Estimates from a network trained on simulations for real and hypothetical materials (not simulated directly)

amorphous In0.51Sn0.33Si0.16O1.75
functional: ML-r2SCAN+rVV10
remark: a learned potential made the glass
density: 6.09 g/cm³

amorphous Zr0.52Ta0.08Si0.07N0.33
functional: ML-r²SCAN
remark: a learned potential made the glass
density: 7.15 g/cm³

amorphous B53Ti37Nb10 oxide
functional: ML-r2SCAN+rVV10
remark: a learned potential made the glass
density: 3.04 g/cm³

amorphous In0.45Sn0.38Mg0.17O1.6
functional: ML-r2SCAN+rVV10
remark: a learned potential made the glass
density: 6.33 g/cm³